Approximate values from a learned model for known or invented materials

We ran ML-r2SCAN+rVV10 on Bi2SbP3 (space group P-3m1) and found that its interband part of Im ε(ω) at a photon energy of 0.75 eV is 76. We ran ML-r²SCAN on Zn3Mg4 (space group R-3) and found that its N(E_F) is 0.302 per eV per atom. We ran ML-r2SCAN+rVV10 with HSE06 band edges on a Ge monovacancy (VGe) in germanium(IV) sulfide (space group P-3m1) (in the growth that favours it most) (remark: further charges may be stable) and found that its energy of formation for net charge 0 with the electron chemical potential at the VBM is 1.93 eV. When SnAg15Sr4 (space group P4/mmm) is calculated with ML-r²SCAN, the α_s (opaque sample) is 25.5 %. When the (10-1) surface of USn2F8 (space group C2/m) (from the bulk band edges) is calculated with ML-r2SCAN+rVV10, the E_vac − E_CBM is 4.11 eV. We ran ML-r²SCAN on Au5HfIn6 (space group Immm) and found that its ε′(633 nm) is -20.4. When Ba7TiB6O18 (space group R-3) is calculated with ML-r²SCAN, the predicted volume deformation potential of the band gap a_V is -1.63 eV. When Mg6NpGa9Ag3 (space group Pmmn) is calculated with ML-r²SCAN, the lowest bulk plasmon energy is 12.7 eV.